Properties predicted by machine learning for possibly hypothetical materials (not calculations)

Calculations on TiZn₄Fe₄Pd₉ [P3m1] with ML-r2SCAN yield a predicted energy gap of 0.00 eV. With ML-r²SCAN with HSE06 band edges, we obtain for a Li-for-Ge substitution in ordered CdSn₀.₅Ge₁.₅Te₂Se [R3m] (growth conditions most conducive to defect formation) (remark: further charges may be stable) a defect formation energy at mid-gap of -0.20 eV. Calculations on the In(001)/LiB₃O₅(100) interface with ML-r²SCAN+rVV10 (remark: this method failed a lab check) yield an ideal work of separation of 0.25 J/m2. With ML-r2SCAN, we obtain for the (110) Ti₃Ru₂C₂ surface [I4/mmm] a surface energy γ of 2.01 J/m2. Calculations on R-3m YOF(0001) on P21/c TaON(11-1) with ML-r²SCAN+rVV10 with HSE06 band edges yield a band offset VBM(YOF) − VBM(TaON) of -1.33 eV. With ML-HSE06 + spin-orbit coupling, we obtain for an InGaAs (In content 37.5%)/Si heterostructure, (001) orientation, at the in-plane lattice constant of InP (remark: this method failed a lab check) a band offset CBM(Si) − CBM(In₀.₃₇₅Ga₀.₆₂₅As) of -0.18 eV. With ML-r2SCAN, we obtain for SrMg₅P₄ [P3̄m1] an ε(0) of 17.8. With ML-r2SCAN, we obtain for W3Cu2Ga [Fd-3m] a ΔH_f of 0.13 eV/atom. Calculations on RaN₂ [I4/mmm] with ML-r²SCAN, quasi-harmonic to first order yield a mean linear thermal expansion coefficient at 300 K from r2SCAN of 18.9 ×10⁻⁶ K⁻¹. Calculations on S vacancy in TlSbS3 [Pnma] (in the growth that favours it most) with ML-r²SCAN+rVV10 with HSE06 band edges (remark: further charges may be stable) yield a defect formation energy at mid-gap of 0.42 eV. Calculations on a Re-for-Mo substitution in ordered W₀.₅Mo₀.₅S₂ [P3̄m1] (growth conditions most conducive to defect formation) with ML-r²SCAN+rVV10 with HSE06 band edges (remark: further charges may be stable) yield a defect formation energy at mid-gap of 0.77 eV. Calculations on amorphous Ge18Sb23As20Te39 with ML-r²SCAN+rVV10 (remark: a learned potential made the glass) yield a per-atom formation energy of 0.07 eV/atom. Calculations on Co(0001)/monolayer WSSe (S side down) with ML-r²SCAN+rVV10 with HSE06 band edges (remark: this method failed a lab check) yield a φ_Bn of 0.58 eV. Calculations on a Mo-for-Ta substitution in Na₂TlTaO₄ [I4̄2m] with ML-r²SCAN with HSE06 band edges (remark: further charges may be stable) yield an ε(0/−) − E_v of 3.87 eV. Calculations on Hf and K on each other's sites in K₂Cu₂HfS₄ [C2/m] (charge: 0) with ML-r2SCAN yield a formation energy of a close antisite pair of 3.29 eV. With ML-r²SCAN with HSE06's shift, we obtain for Te₈₈W₁₂ glass (remark: a learned potential made the glass; this method failed a lab check) a predicted band gap energy by the Tauc method of 0.67 eV. With ML-r2SCAN, we obtain for the (101̄0) PtLi₂ surface [P3̄m1] a surface energy γ of 0.75 J/m2. Calculations on CuIr₆Pt [P4/mmm] with ML-r2SCAN yield a ΔH_f of 0.07 eV/atom. Calculations on TiOs on GaN(10-10) with ML-r²SCAN with HSE06 band edges (remark: this method failed a lab check) yield a φ_Bn of 0.59 eV. With ML-r²SCAN+rVV10 with HSE06 band edges, we obtain for tetragonal BaTiO₃(100) covered by ZrTe(101̄1) (remark: this method failed a lab check) a φ_Bn of 0.06 eV. With ML-r²SCAN+rVV10, we obtain for Ni(111)/monolayer ZrSe₂ an unrelaxed work of separation W_sep of 1.33 J/m2. Calculations on PuO₃ [C2/c] with ML-HSE06 yield a predicted energy gap of 2.29 eV. Calculations on As₃₅Se₃₉Si₁₈Te₈ glass with ML-HSE06 (remark: a learned potential made the glass) yield a predicted bandgap without tail states of 2.18 eV. Calculations on Hf₀.₅Al₀.₂₇Si₀.₁₅Zr₀.₀₈OxNy glass (N/(N+O) = 0.44) with ML-r²SCAN+rVV10 (remark: a learned potential made the glass) yield a mass density (ρ) of 7.11 g/cm^3. With an ML model of a learned potential, we obtain for Si₀.₇Se₀.₃ glass a mass density (ρ) of 3.28 g/cm^3. Calculations on hexagonal BN(0001) covered by Ti₅Te₄(100) with ML-r²SCAN+rVV10 with HSE06 band edges (remark: this method failed a lab check) yield a φ_Bn of 2.66 eV. With ML-r2SCAN, we obtain for scheelite RaMoO₄ a κ_L (avg., isotopically pure, 300 K, r2SCAN-BTE) of 2.20 W/m-K. Calculations on the VCoSi–Si(001) interface, with Be segregation with ML-r2SCAN yield an interface energy E_int of 1.50 J/m2. Calculations on BaCaZnTe₃ [Cmcm] with ML-r2SCAN yield a high-frequency dielectric constant ε_∞ of 6.47. Calculations on the tetragonal PbTiO₃(100)/InGa₃N₄(010) [wurtzite (11-20)] interface with ML-r²SCAN+rVV10 (remark: this method failed a lab check) yield an ideal work of separation of 2.47 J/m2. Calculations on Sr₂PaFeO₆ [I4/m] with ML-r²SCAN+U (remark: without LO-TO splitting) yield a highest optical phonon frequency at Γ of 756 1/cm. With ML-r2SCAN, we obtain for Nb₂IrAl₃ [P2₁] a shear modulus μ of 97 GPa.